Q: What does ML-DFT (r2SCAN) give for Ti₃Mn₂Cd [P4/mmm, #123]?
A: The resistivity at 300 K is 29.5 μΩ cm.

Task: estimate the ML-DFT (r2SCAN) result for Ta₂MnB₆ (101̄3) [P6/mmm, #191].
Answer: work function 4.48 eV